Estimates, from a fitted model

For each compound: ML-estimated elastic constant C44 [GPa]; ML-estimated atomic volume [Å³]; ML-estimated formation enthalpy [eV atom⁻¹]
C0.95N0.05 [P63/mmc] = 14.0, 9.2, 0.05
aluminum monoselenide [P63/mmc, no. 194] = 8.8, 24, -1.0
LiAl0.07Fe0.93 = 36.1, 14.2, 0.06
Li3NaCr1.94In0.06Se8 = 12.3, 23, -0.80
TiB3 = 213, 8.4, -0.79
PdBi3 = 13.8, 27, -0.17
InS3 = 12.8, 23, -0.52
LaVS4 = 21.4, 23, -1.5
CrAlO3 = 143, 9.0, -2.9
Cr6InS9 = 38.9, 17.8, -0.9
ZnPt2Se3 = 31.7, 20, -0.50
PbMg0.36Nb0.64O3 = 69, 13.3, -2.3
Na0.97Ag0.03F = 25.7, 12.7, -2.9
La0.9Ho0.1 = 17.9, 36, -0.06
TlFeF3 = 27.3, 14.8, -2.2
Mn2P3H3PbO9 = 28.6, 12.2, -1.9